Predictions of a model fitted to DFT for real and hypothetical materials (not first-principles results):

crystal	space group	method	result
Al2Te3	Cc	ML-r2SCAN and r2SCAN+rVV10	ε_∞ 7.20
AgCaTiSbO6	#7	ML-HSE06, on the structure from r2SCANh	optical dielectric constant ε_∞ calculated with HSE06 4.62
Pb3O2(SO3)	#36	ML-HSE06	ε_∞ 4.47
Cu3Zn(OH)6Br2	#1	ML-HSE06	ε_∞ 3.32
KSnBi	#122	ML-r2SCAN	electronic contribution to the dielectric constant from r2SCAN 16.5
Cs3AlTe3	#14	ML-r2SCAN	electronic contribution to the dielectric constant from r2SCAN 4.12
Ca2Fe(BO3)2	#2	ML-HSE06	ε_∞ 3.12
Li16In2BAs4Se6	#146	ML-r2SCAN	electronic contribution to the dielectric constant from r2SCAN 5.86
iridium sesquioxide (Ir2O3)	#33	ML-HSE06	ε_∞ 9.9
Cs4WF10	#71	ML-HSE06	ε_∞ 2.13
YWB4	#41	ML-r2SCAN	electronic contribution to the dielectric constant from r2SCAN 29.3
Gd2GeB2O8	#2	ML-r2SCAN	ε_∞ 3.67